Neural-network predictions for known or invented materials (not simulated directly)

With ML-r2SCAN+rVV10, we obtain for P6/mmm BaAg5(0001) on Fdd2 Ba3P4(010) (remark: this method failed a lab check) a work of separation of 0.95 J/m2.
Calculations on Si(111) covered by Zn3Mo2O9(10-2) with ML-r2SCAN+rVV10 (remark: this method failed a lab check) yield a work of separation of 1.59 J/m2.
With ML-r2SCAN+rVV10, we obtain for Cmcm Sr3Sn2O7(100) on R-3m RbHoSe2(0001), fit 2 (remark: this method failed a lab check) a work of separation of 0.32 J/m2.
With ML-r2SCAN+rVV10, we obtain for CsS(101) covered by RuP2(010) (remark: this method failed a lab check) a work of separation of 0.42 J/m2.
With ML-r2SCAN+rVV10, we obtain for P-3m1 CaZn2As2(0001) on Fddd SrN6(011) (remark: this method failed a lab check) a work of separation of 0.42 J/m2.
With ML-r2SCAN+rVV10, we obtain for P4/mmm MnGa(001) on Fm-3m Al(111) (remark: this method failed a lab check) a work of separation of 3.41 J/m2.
Calculations on Ga4GeO8(001) covered by Cu2SiSe3(010) with ML-r2SCAN+rVV10 (remark: this method failed a lab check) yield a work of separation of 1.10 J/m2.
Calculations on LiI(110) covered by LaSe(100) with ML-r2SCAN+rVV10 (remark: this method failed a lab check) yield a work of separation of 0.45 J/m2.
With ML-r2SCAN+rVV10, we obtain for Ba3V2O8(0001) covered by TiAlN2(001) [rock salt (100)] (remark: this method failed a lab check) a work of separation of 0.89 J/m2.
Calculations on BaWO4(112) covered by GdVO4(110) with ML-r2SCAN+rVV10 (remark: this method failed a lab check) yield a work of separation of 1.17 J/m2.
With ML-r2SCAN+rVV10, we obtain for CuInSe2(110) covered by K2SiF6(111) (remark: this method failed a lab check) a work of separation of 0.15 J/m2.
Calculations on InAs(111)A covered by Sb2Te3(0001) with ML-r2SCAN+rVV10 (remark: this method failed a lab check) yield a work of separation of 0.41 J/m2.
With ML-r2SCAN+rVV10, we obtain for Ba2SnO4(001) covered by BaO2(110), coincidence cell 2 (remark: this method failed a lab check) a work of separation of 0.63 J/m2.
Calculations on P63/mmc Tb(0001) on Pmmn Cu3Al(001) with ML-r2SCAN+rVV10 (remark: this method failed a lab check) yield a work of separation of 3.04 J/m2.
Calculations on HgIn(01-12) covered by Sr2ZnN2(001) with ML-r2SCAN+rVV10 (remark: this method failed a lab check) yield a work of separation of 0.96 J/m2.
Calculations on PtS2(0001) covered by hexagonal MoTe2(0001) with ML-r2SCAN+rVV10 (remark: this method failed a lab check) yield a work of separation of 0.36 J/m2.